Values estimated by a neural network for known or invented materials (not first-principles results):

Calculations on a cerium atom occupying a cadmium lattice site (Ce_Cd) in cadmium zinc oxide Cd3ZnO4 (Pmn2_1, #31) with ML-r2SCAN with HSE06 band edges (remark: further charges may be stable) yield a (0/+1) thermodynamic transition level above the valence band edge of 1.4 eV. With ML-r2SCAN, we obtain for GaLa on an amorphous HfSiO4 substrate (remark: a learned potential made the glass) an unrelaxed W_sep of 2.1 J/m². Calculations on the Ga0.6875Al0.3125As/Al0.3125Ga0.6875As0.25P0.75 interface on a (001) GaAs0.375P0.625 substrate with ML-HSE06+SOC (remark: this method failed a lab check) yield a valence band offset E_v(Al0.3125Ga0.6875As) − E_v(Al0.3125Ga0.6875As0.25P0.75) of 0.5 eV. With ML-r2SCAN, we obtain for crystalline Hf3WN4 on an amorphous HfSiO4 substrate, with 7 interfacial O atoms per nm² (remark: a learned potential made the glass) an unrelaxed W_sep of 3.7 J/m².